Surrogate-model predictions

estimated r²SCAN+rVV10 run on monoclinic Ni3Sn4(20-1)/hexagonal TiSe(10-10) finished: work of separation W_sep = 1.58 J/m2
estimated r²SCAN+rVV10 run on cubic HfN(100)/hexagonal WC(10-10) finished: work of separation W_sep = 3.55 J/m2
estimated r²SCAN+rVV10 run on tetragonal Zr3Si(110)/fcc Cu(110) finished: work of separation W_sep = 3.51 J/m2
estimated r²SCAN+rVV10 run on I4/mmm MoSi2(001) on P4/mmm TaRu(111) finished: work of separation W_sep = 4.7 J/m2
estimated r²SCAN+rVV10 run on rock-salt ThP(100)/cubic NaF(100) (remark: this method failed a lab check: work of separation) finished: work of separation W_sep = 0.44 J/m2
estimated r²SCAN+rVV10 run on rhombohedral Ca2AsI(10-14)/tetragonal PbTiO3(100) finished: work of separation W_sep = 1.03 J/m2
estimated r²SCAN+rVV10 run on P63/mmc Sr(10-10) on Im-3m Na(110) finished: work of separation W_sep = 0.54 J/m2
estimated r²SCAN+rVV10 run on hexagonal ZnO(10-10)/tetragonal BaTe2(112) finished: work of separation W_sep = 0.9 J/m2
estimated r²SCAN+rVV10 run on Td-WTe2(001)/orthorhombic Cu3Sn(100) finished: work of separation W_sep = 0.57 J/m2
estimated r²SCAN+rVV10 run on cubic YbHg(110)/tetragonal Hf3Ge(100) finished: work of separation W_sep = 2.43 J/m2
estimated r²SCAN+rVV10 run on orthorhombic Y3Ge5(001)/rock-salt LiH(100) (remark: this method failed a lab check: work of separation) finished: work of separation W_sep = 0.69 J/m2
estimated r²SCAN+rVV10 run on rock-salt HoN(100)/monoclinic ZnAs2(100) finished: work of separation W_sep = 0.85 J/m2
estimated r²SCAN+rVV10 run on Ca(111)–Si3N4(0001) (β-silicon nitride type) interface (remark: this method failed its lab check) finished: work of separation W_sep = 2.42 J/m2
estimated r²SCAN+rVV10 run on P63/mmc Lu(10-10) on P42/mnm MgF2(101) (remark: this method failed a lab check: work of separation) finished: work of separation W_sep = 1.04 J/m2
estimated r²SCAN+rVV10 run on orthorhombic Pd3B(001)/cubic La2Hf2O7(110) (remark: this method failed a lab check: work of separation) finished: work of separation W_sep = 1.11 J/m2
estimated r²SCAN+rVV10 run on hexagonal TaB2(10-12)/orthorhombic CsO(010) (remark: this method failed a lab check: work of separation) finished: work of separation W_sep = 1.65 J/m2
estimated r²SCAN+rVV10 run on monoclinic Sr2Ru3O10(10-1)/spinel Co3O4(100) (remark: this method failed a lab check: work of separation) finished: work of separation W_sep = 2.32 J/m2
estimated r²SCAN+rVV10 run on cubic C(111)/orthorhombic Rb2P3(111) finished: work of separation W_sep = 1.34 J/m2
estimated r²SCAN+rVV10 run on Pm-3m NdHg(111) on C2/c CaGa4O7(100) (remark: this method failed a lab check: work of separation) finished: work of separation W_sep = 2.66 J/m2
estimated r²SCAN+rVV10 run on monoclinic Ir4Si5(10-1)/fcc Rh(111) finished: work of separation W_sep = 4.25 J/m2
estimated r²SCAN+rVV10 run on L10 NbIr(110)/hexagonal Hf5Si3(0001) finished: work of separation W_sep = 4.54 J/m2
estimated r²SCAN+rVV10 run on hexagonal Sr(0001)/fcc Au(100) finished: work of separation W_sep = 2.53 J/m2
estimated r²SCAN+rVV10 run on AgMg(110)–Ca-terminated orthorhombic perovskite-structured CaTiO3(010) interface (remark: this method failed a lab check: a work of adhesion's change between two substrates) finished: work of separation W_sep = 0.95 J/m2
estimated r²SCAN+rVV10 run on Ga(010)–orthorhombic perovskite-structured CaSnO3(001) interface (remark: this method failed a lab check: a work of adhesion's change between two substrates) finished: work of separation W_sep = 1.52 J/m2
estimated r²SCAN+rVV10 run on orthorhombic TiSi(001)/monoclinic Ni5Ge3(110) finished: work of separation W_sep = 3.02 J/m2
estimated r²SCAN+rVV10 run on P63/mmc Lu(10-11) on I41/amd GdVO4(100) (remark: this method failed a lab check: work of separation) finished: work of separation W_sep = 2.91 J/m2
estimated r²SCAN+rVV10 run on cubic ZnAl2O4(100)/c-BN(100) finished: work of separation W_sep = 3.49 J/m2
estimated r²SCAN+rVV10 run on bcc W(110)/tetragonal CoSn2(110) finished: work of separation W_sep = 3.27 J/m2
estimated r²SCAN+rVV10 run on orthorhombic Pt3Ge2(001)/rhombohedral KLaS2(0001) (remark: this method failed a lab check: work of separation) finished: work of separation W_sep = 0.62 J/m2
estimated r²SCAN+rVV10 run on Im-3m W(111) on Pmn21 Te2SO7(110) (remark: this method failed a lab check: work of separation) finished: work of separation W_sep = 2.31 J/m2
estimated r²SCAN+rVV10 run on P21/c Sr2B2O5(001) on R3c BiAlO3(11-20) finished: work of separation W_sep = 1.39 J/m2
estimated r²SCAN+rVV10 run on Fe(110)–HfO2(100) (polar orthorhombic hafnia type) interface (remark: this method failed a lab check: a work of adhesion's change between two substrates) finished: work of separation W_sep = 1.76 J/m2